Machine-learning estimates, not calculations

B1 magnesium monoxide, B$_{\mathrm{Mg}}$-C$_{\mathrm{O}}$; surrogate HSE06 hybrid DFT; binding energy (positive if they attract) (B_Mg(+1) + C_O(-1) → B_Mg–C_O(0)): 2.62 eV
elemental silicon-I, Ge$_{\mathrm{Si}}$-O$_{\mathrm{Si}}$; ML-predicted HSE06 hybrid DFT; binding energy (positive if they attract) (Ge_Si(0) + O_Si(0) → Ge_Si–O_Si(0)): 0.45 eV
zinc-blende indium monophosphide (F-43m), Fe$_{\mathrm{In}}$-O$_{\mathrm{P}}$; ML-predicted HSE06 hybrid DFT; binding energy (positive if they attract) (Fermi level at the conduction band's bottom): 0.6 eV
ceria (cerium(IV) oxide), complex formed by a Ge atom occupying a Ce lattice site and a N atom occupying an O lattice site; ML-HSE06 hybrid DFT; binding energy (positive if they attract) (Ge_Ce(-2) + N_O(-1) → Ge_Ce–N_O(-3)): 0 eV
β-gallia, Ge$_{\mathrm{Ga}}$-Zn$_{\mathrm{Ga}}$; surrogate HSE06 hybrid DFT; binding energy (positive if they attract) (between neutral defects): 3.72 eV
quartz (silicon(IV) oxide) (P3$_2$21), Cd$_{\mathrm{Si}}$-Nb$_{\mathrm{Si}}$; estimated HSE06 hybrid DFT; binding energy (positive if they attract) (Cd_Si(-2) + Nb_Si(+1) → Cd_Si–Nb_Si(-1)): 2.28 eV
α-Al2O3 (R-3c), Te on O's site next to Zn on Al's site; surrogate HSE06 hybrid DFT; binding energy (positive if they attract) (Fermi level at the valence band's top): 2.07 eV
bixbyite In2O3 (Ia-3), S on O's site next to W on In's site; ML-HSE06 hybrid DFT; binding energy (positive if they attract) (between neutral defects): -0.03 eV
ZrSiO$_4$ (zirconium(IV) silicate) (I4$_1$/amd), Zn$_{\mathrm{Zr}}$-V$_{\mathrm{Si}}$; estimated HSE06 hybrid DFT; binding energy (positive if they attract) (between neutral defects): 1.35 eV
BN (F-43m), interstitial Cu next to interstitial Fe; ML-predicted HSE06 hybrid DFT; binding energy (positive if they attract) (Cu_i(0) + Fe_i(0) → Cu_i–Fe_i(0)): 1.55 eV
diamond-cubic germanium, Be$_{\mathrm{Ge}}$-Na$_{\mathrm{i}}$; ML-predicted HSE06 hybrid DFT; binding energy (positive if they attract) (Be_Ge(-2) + Na_i(+1) → Be_Ge–Na_i(-1)): 0.64 eV
monoclinic zirconium oxide (P2$_1$/c), W$_{\mathrm{Zr}}$-Y$_{\mathrm{Zr}}$; ML-HSE06 hybrid DFT; binding energy (positive if they attract) (Fermi level at the host's own trapped hole's level): 0.14 eV
cubic yttrium(III) oxide, H$_{\mathrm{i}}$-Ni$_{\mathrm{i}}$; ML-predicted HSE06 hybrid DFT; binding energy (positive if they attract) (H_i(+1) + Ni_i(+1) → H_i–Ni_i(+2)): -0.24 eV
HfO2 (Pca21), La on Hf's site next to Sn on Hf's site; ML-HSE06 hybrid DFT; binding energy (positive if they attract) (La_Hf(+1) + Sn_Hf(0) → La_Hf–Sn_Hf(+1)): 0.28 eV
zinc-blende SiGe (F-43m), Ag$_{\mathrm{Ge}}$-P$_{\mathrm{Si}}$, an ordered alloy; surrogate HSE06 hybrid DFT; binding energy (positive if they attract) (Fermi level at mid-gap): 0.99 eV
ZnTe (F-43m), Cl on Te's site next to Sn on Zn's site; ML-predicted HSE06 hybrid DFT; binding energy (positive if they attract) (between neutral defects): 0.81 eV